ML-r²SCAN with hybrid band edges predicts that amorphous Ga0.6Sc0.4O1.5 on an InGaAs2 substrate (remark: a learned potential made the glass; this method failed a lab check) has an electron barrier height of 1.7 eV. ML-r²SCAN with hybrid band edges predicts that amorphous Ho0.8P0.2O1.7 on GaN (remark: a learned potential made the glass; this method failed a lab check; 4f levels left out) has an electron barrier height of 2.3 eV. ML-r²SCAN with hybrid band edges gives amorphous Ti0.6Ba0.4O1.6 on a 4H-SiC substrate (remark: a learned potential made the glass; this method failed a lab check) an electron barrier height of 0.2 eV. ML-r²SCAN with hybrid band edges predicts that amorphous In0.8Ta0.2O1.7 on a 4H-SiC substrate (remark: a learned potential made the glass; this method failed a lab check) has an electron barrier height of -1.7 eV. ML-r²SCAN with hybrid band edges gives amorphous Ta0.9Sc0.1O2.06N0.23 on monolayer WSe2 (remark: a learned potential made the glass; this method failed a lab check) an electron barrier height of 0.3 eV. ML-r²SCAN with hybrid band edges predicts that amorphous Ge0.9Dy0.1O1.95 on 4H-SiC (remark: a learned potential made the glass; this method failed a lab check; 4f levels left out) has an electron barrier height of 0.0 eV. ML-r²SCAN with hybrid band edges gives amorphous Ga0.6Zr0.4O1.7 on a 4H-SiC substrate (remark: a learned potential made the glass; this method failed a lab check) an electron barrier height of -0.1 eV. ML-r²SCAN with hybrid band edges predicts that amorphous HoNbO4 on a GaN substrate (remark: a learned potential made the glass; this method failed a lab check; 4f levels left out) has an electron barrier height of 1.1 eV. ML-r²SCAN with hybrid band edges predicts that amorphous Nd0.6Si0.4O1.24N0.31 on a Si substrate (remark: a learned potential made the glass; this method failed a lab check; 4f levels left out) has an electron barrier height of 1.9 eV. ML-r²SCAN with hybrid band edges predicts that amorphous Ti0.6Sc0.4S1.8 on Si (remark: a learned potential made the glass; this method failed a lab check) has an electron barrier height of 0.5 eV. ML-r²SCAN with hybrid band edges predicts that amorphous SiSnO4 on AlGaAs2 (remark: a learned potential made the glass; this method failed a lab check) has an electron barrier height of -0.4 eV. ML-r²SCAN with hybrid band edges gives amorphous Y0.6B0.4O1.5 on a GaN substrate (remark: a learned potential made the glass; this method failed a lab check) an electron barrier height of 2.4 eV. ML-r²SCAN with hybrid band edges predicts that amorphous Tm0.6Ca0.4O1.16Br0.29 on a GaN substrate (remark: a learned potential made the glass; this method failed a lab check; 4f levels left out) has an electron barrier height of 1.3 eV. ML-r²SCAN with hybrid band edges predicts that amorphous Ti0.7Sn0.3O2 on a GaN substrate (remark: a learned potential made the glass; this method failed a lab check) has an electron barrier height of 0.5 eV. ML-r²SCAN with hybrid band edges gives amorphous Al2Ti2O7 on a 1L WS2 substrate (remark: a learned potential made the glass; this method failed a lab check) an electron barrier height of 0.6 eV. ML-r²SCAN with hybrid band edges gives amorphous Ge1O0.44N1.04 on InAlAs2 (remark: a learned potential made the glass; this method failed a lab check) an electron barrier height of 0.4 eV. ML-r²SCAN with hybrid band edges predicts that amorphous Ba2P2O7 on a 1L MoSe2 substrate (remark: a learned potential made the glass; this method failed a lab check) has an electron barrier height of 3.3 eV. ML-r²SCAN with hybrid band edges gives amorphous Mg0.8Ta0.2O1.11N0.12 on a Si substrate (remark: a learned potential made the glass; this method failed a lab check) an electron barrier height of 1.4 eV. ML-r²SCAN with hybrid band edges gives amorphous DyYO3 on InGaAs2 (remark: a learned potential made the glass; this method failed a lab check; 4f levels left out) an electron barrier height of 2.5 eV. ML-r²SCAN with hybrid band edges gives amorphous Ga0.8Si0.2O1.6 on monolayer MoS2 (remark: a learned potential made the glass; this method failed a lab check) an electron barrier height of 0.5 eV. ML-r²SCAN with hybrid band edges predicts that amorphous GaAcO3 on a Si substrate (remark: a learned potential made the glass; this method failed a lab check) has an electron barrier height of 1.0 eV. ML-r²SCAN with hybrid band edges gives amorphous Al0.7Zr0.3O1.2N0.3 on a 1L MoSe2 substrate (remark: a learned potential made the glass; this method failed a lab check) an electron barrier height of 1.5 eV. ML-r²SCAN with hybrid band edges predicts that amorphous Si0.6Be0.4O1.6 on a Si substrate (remark: a learned potential made the glass; this method failed a lab check) has an electron barrier height of 2.9 eV. ML-r²SCAN with hybrid band edges gives amorphous AlTaO4 on a 4H-SiC substrate (remark: a learned potential made the glass; this method failed a lab check) an electron barrier height of 0.6 eV.